crystal	space group	method	root-mean-square Fermi velocity [×10⁵ m/s]
AuSn2S4	P-42m	ML-r2SCAN+rVV10	4.66
ZrNi6Ge6	P6/mmm	ML-DFT-r2SCAN	3.27
CoBeB	P2_1/m	ML-DFT-r2SCAN	3.34
AgAu2GeTe4	I-42m	ML-r2SCAN+rVV10	4.40
Au2ZrIn	P4mm	ML-DFT-r2SCAN	6.44
vanadium monoboride	Cmcm	ML-DFT-r2SCAN	4.62
Mg3Pd2	R-3	ML-DFT-r2SCAN	7.81
Mg2Pt9Cu	P4/mmm	ML-DFT-r2SCAN	4.55
Ti4GeN3	I4/mmm	ML-r2SCAN+rVV10	4.47
Na3Pu2HfS6	C2/m	ML-r2SCAN+rVV10	1.14
La3FeTe2	Fddd	ML-r2SCAN+rVV10	2.13
Ca2HgGa12	P4/mmm	ML-DFT-r2SCAN	9.3